Estimates, from a fitted model

For each compound: ML-estimated bulk modulus B [GPa]; ML-estimated hardness [GPa]
Zn1.92Ir0.0832Ti0.9568O4, 170 8.0
Zn0.3Ni0.7Br2O6, 30 2.86
YO6, 28 2.75
SbGeAu, 69 4.89
NaVBr2O8, 25 2.26
K2IrS3, 36 2.06
Nd2Nb2O7, 150 8.9
La5Co2O12, 120 7.5
CsYbF4, 42 2.76
Sm2Si4P6C, 73 7.1
Tm2Ru2O7 (Fd-3m, #227), 200 14.6
Ge0.76Sn0.24, 68 5.01
FeCoO3, 220 10.3
Sr2Zn2CoSe2O2, 67 3.62
Na0.96Rh0.25Ti1.75O4, 120 6.8
ZrTeMo, 90 4.95
PbTeO4, 78 3.30
AlGePd2 (Fm-3m, #225), 150 3.31
Nb0.76Cr2.24, 220 8.5
Ti2CSe, 170 7.0
As1.85Al0.15S3, 15 0.59
Nd2Ga2Rh2S9, 80 4.59
YbSmO3, 150 8.8
SiCFeLi, 120 8.2